Estimated by a model fitted to DFT

Calculations on interstitial H adjacent to interstitial K in germanium with estimated HSE06 (remark: shallow levels aren't counted) yield a transition level above valence band (+2/0) of 0.04 eV.

With estimated HSE06, we obtain for a Si_Hf substitution beside Mn on the Hf site in ferroelectric orthorhombic HfO2 (remark: shallow levels aren't counted) a position of the +4/+3 level above the VBM of 0.29 eV.

With ML-estimated HSE06, we obtain for Be at a Ga site next to K on the Ga site in zinc-blende GaAs (F-43m) (remark: shallow levels aren't counted) a ε(-2/-3) above the valence band maximum of 0.97 eV.

With estimated HSE06, we obtain for a single Li atom replacing Be paired with an extra Cl atom between lattice sites at nearest-neighbour distance in wurtzite BeO (remark: shallow levels aren't counted) a -1/-2 thermodynamic level (from VBM) of 6.42 eV.

Calculations on a Co atom at an interstitial site paired with a Cr interstitial in corundum (Al2O3) with ML-predicted HSE06 (remark: shallow levels aren't counted) yield a +1/0 level, VBM-referenced of 6.54 eV.

Calculations on the nearest-neighbour pair of Sr occupying one Ga site and substitutional Ta on the Ga site in monoclinic Ga2O3 with ML-HSE06 (remark: shallow levels aren't counted) yield a +1/0 level, VBM-referenced of 3.8 eV.

With surrogate HSE06, we obtain for an extra, interstitial copper atom beside a boron atom occupying a lanthanum site in hexagonal La2O3 (P-3m1) (remark: shallow levels aren't counted) a E(+2/+1) − E_VBM of 2.09 eV.

Calculations on Ba on In's site next to Se on O's site in bixbyite In2O3 with ML-estimated HSE06 (remark: shallow levels aren't counted) yield a location of ε(+3/+1) above the valence band edge of 1.28 eV.